Estimated by a model fitted to DFT

According to estimated r²SCAN+rVV10, Im-3m Nb(110) on Pnma YCuS2(101) (remark: this method failed a lab check: work of separation) has a work of separation per unit area of 2.2 J/m².

At the estimated r²SCAN+rVV10 level, a bcc V(100)/monoclinic VS₄(010) stack (remark: this method failed a lab check: work of separation) shows a work of separation per unit area of 5.2 J/m².

According to estimated r²SCAN+rVV10, Aem2 Ta3S2(010) on I41/amd YSi2(001) has a work of separation per unit area of 0.4 J/m².

According to estimated r²SCAN+rVV10, a tetragonal CuAl₂(211)/tetragonal CdAs₂(110) stack (remark: this method failed a lab check: work of separation) has a work of separation per unit area of 1.2 J/m².

According to estimated r²SCAN+rVV10, P63/mmc AuSn(0001) on Pnma Ni2Ge(001) has a work of separation per unit area of 2.8 J/m².

According to estimated r²SCAN+rVV10, a cubic Ge(111)/trigonal MgAl₂C₂(0001) stack has a work of separation per unit area of 1.5 J/m².

According to estimated r²SCAN+rVV10, a hexagonal Zr₅Al₃C(0001)/rhombohedral Sr₂NI(0001) stack (remark: this method failed a lab check: work of separation) has a work of separation per unit area of 0.8 J/m².

At the estimated r²SCAN+rVV10 level, a WC-type MoP(0001)/monoclinic MgV₂O₆(001) stack (remark: this method failed a lab check: work of separation) shows a work of separation per unit area of 2.1 J/m².

At the estimated r²SCAN+rVV10 level, an orthorhombic ScSi(010)/413 MAX phase AlTi₄N₃(0001) stack shows a work of separation per unit area of 2.9 J/m².

According to estimated r²SCAN+rVV10, Pm-3m FeCo(110) on P42/mnm Bi2MgO6(110) (remark: this method failed a lab check: work of separation) has a work of separation per unit area of 4.7 J/m².

At the estimated r²SCAN+rVV10 level, Ccce AuSn4(001) on P63/mmc Hf3Al3C5(0001) shows a work of separation per unit area of 1.9 J/m².

According to estimated r²SCAN+rVV10, a hexagonal CrSb(10-10)/cubic NbO(100) stack has a work of separation per unit area of 2.5 J/m².

At the estimated r²SCAN+rVV10 level, the Ga-terminated Ti₂GaC(0001)/Pd(001) interface (remark: this method has passed no lab check, and failed one on pairs that react) shows an interface separation energy of 4.6 J/m².

At the estimated r²SCAN+rVV10 level, a B2 HoRh(111)/tetragonal Pt₃Ge(101) stack shows a work of separation per unit area of 3.6 J/m².

According to estimated r²SCAN+rVV10, an orthorhombic ZrGe₂(021)/C15 ZrW₂(110) stack has a work of separation per unit area of 3.9 J/m².

According to estimated r²SCAN+rVV10, a tetragonal Hf₅Te₄(110)/cubic LaZn(100) stack has a work of separation per unit area of 1.5 J/m².

According to estimated r²SCAN+rVV10, Pn-3m SiC2N4(100) on R3m MoS2(0001) has a work of separation per unit area of 0.3 J/m².

At the estimated r²SCAN+rVV10 level, the K-terminated KMgF₃(001)/Au(001) interface (remark: this method failed a lab check: a work of adhesion's change between two substrates) shows an interface separation energy of 0.4 J/m².

At the estimated r²SCAN+rVV10 level, a L12 VIr₃(100)/SiC(111)B [F-43m] stack (remark: this method failed a lab check: work of separation) shows a work of separation per unit area of 4.9 J/m².

At the estimated r²SCAN+rVV10 level, a rhombohedral KDyS₂(0001)/orthorhombic BaZnF₄(010) stack shows a work of separation per unit area of 0.3 J/m².

According to estimated r²SCAN+rVV10, an orthorhombic NaAlF₄(010)/rhombohedral NdAlO₃(10-14) stack has a work of separation per unit area of 0.8 J/m².

According to estimated r²SCAN+rVV10, a hexagonal WSe₂(0001)/monoclinic ZnWO₄(110) stack has a work of separation per unit area of 0.3 J/m².

At the estimated r²SCAN+rVV10 level, a cubic MgAu(111)/monoclinic CuAl(001) stack shows a work of separation per unit area of 2.3 J/m².

At the estimated r²SCAN+rVV10 level, La(001) on NaCl(110) (rock salt structure) (remark: this method failed a lab check: a work of adhesion's change between two substrates) shows an interface separation energy of 0.6 J/m².